Properties predicted by machine learning for real and hypothetical materials (not simulated directly).

1. tetragonal Mg3Zn33PdAu2 [I4/mmm], (213) slab: ML-r2SCAN E_surf 0.94 J/m²
2. amorphous 68.1Ga2O3·21.8MgO·10.1TiO2: an ML model of a learned potential density 4.14 g/cc
3. GaAsP (P fraction 0.5)–In0.0625Al0.375Ga0.5625P heterointerface on In0.1875Ga0.8125P(001): ML-HSE06 + spin-orbit coupling (remark: this method failed a lab check) VBO (GaAs0.5P0.5 relative to In0.0625Al0.375Ga0.5625P) 0.48 eV
4. Ta2AlSi9Ir9 [P63mc]: ML-r2SCAN bulk modulus K 241 GPa